Output of a DFT surrogate for known or invented materials.

Task: estimate the ML-r2SCAN shifted to the HSE06 gap result for Ag3BSe3 in P21/c.
Answer: Δn at 589 nm 0.40

Task: estimate the ML-DFT (r2SCAN) result for Sr₁₆Co₇CuSn₄₈ in #3.
Answer: minimum plasma frequency 1.17 eV

Task: estimate the ML-DFT (r2SCAN) result for Ni3In5 in R-3m.
Answer: total DOS at the Fermi energy 0.410 per eV per atom

Q: What does ML-DFT (r2SCAN) give for Ta₃Cu₂Ni₆PtRh₆ in #31?
A: The luminous transmittance T_lum for a 10 nm thin film is 14.1 %.

Task: estimate the ML-DFT (r2SCAN) result for ZnYO₂ in #115.
Answer: crystal binding energy relative to isolated atoms 5.47 eV/atom

Task: estimate the ML-DFT (r2SCAN) result for Mg₈ZnBi₂ in #12.
Answer: reflectivity for light of wavelength 633 nm 68.4 %

Task: estimate the ML-r2SCAN shifted to the HSE06 gap result for Ta2O5H2 in Cmmm.
Answer: n_c(589 nm) 2.15

Q: What does ML-r2SCAN+U shifted to the HSE06 gap give for Cs₃MgMn₂F₉ in #164?
A: The direct absorption onset at α = 1 μm⁻¹ is 7.12 eV.

Task: estimate the ML-DFT (PBEsol) result for Sc₃TiGeSe₄ in #129.
Answer: net magnetic moment μ 0.000 μB/atom

Task: estimate the ML-r2SCAN+rVV10 result for O10H8N2S in P-1.
Answer: average sound velocity 2.44 km s⁻¹

Q: What does ML-r2SCAN+U shifted to the HSE06 gap give for Ba₂Np₅Al₃F₃₀ in #82?
A: The refractive index n (λ → ∞) is 1.537.

Q: What does ML-DFT (r2SCAN) give for SrCaMg12Sn4 in P4mm?
A: The average imaginary part of the interband relative permittivity (800–2500 nm) is 33.3.

Q: What does ML-DFT (r2SCAN) give for Y₅MgZr₅Co₄Rh in #140?
A: The best-axis ρλ is 23.3 ×10⁻¹⁶ Ω m².

Q: What does ML-r2SCAN+rVV10 give for Pm-3m PrMg(100) on Pmmn CuTe(001)?
A: The V_CPD is -2.11 eV.

Q: What does ML-DFT (r2SCAN) give for NiGeOTe in #11?
A: The binding energy per atom relative to free atoms (SOC included) is 3.88 eV/atom.

Q: What does ML-hybrid DFT (HSE06) give for KCuMoS₄ in #82?
A: The cell volume per atom is 26.4 Å^3/atom.

Q: What does ML-DFT (r2SCAN) give for Zr₂TaV₅Pd₃C₄ in #115?
A: The density ρ is 8.41 g/cm³.

Q: What does ML-DFT (r2SCAN) give for Na₄MgSc₃O₁₆ in #13 (at T = 300 K)?
A: The polycrystalline lattice thermal conductivity (100 nm grain size) is 2.40 W/(m K).

Task: estimate the ML-DFT (r2SCAN) result for Sc2Zn3 in Fdd2.
Answer: minimum plasma frequency 2.38 eV

Task: estimate the ML-r2SCAN+rVV10 shifted to the HSE06 gap result for C4H6CaO6 in P-1.
Answer: linear absorption coefficient (direct transitions, 589 nm) 0.0 per μm

Task: estimate the ML-r2SCAN+U+rVV10 result for Cs₄Pu₂Co₃Cl₁₆ in #166.
Answer: Weiss constant θ -13 K

Task: estimate the ML-DFT (r2SCAN) result for Hf₈Al₇GaPt₈Rh₈ in #164.
Answer: K/μ 3.14

Task: estimate the ML-DFT (r2SCAN) result for La₅Ni₂Al₃ in #63.
Answer: absorption cross section per unit volume of a small sphere in water from 400 to 700 nm 16.7 μm²/μm³

Q: What does ML-DFT (r2SCAN) give for aluminum orthovanadate in #148?
A: The elastic stiffness C11 is 75 GPa.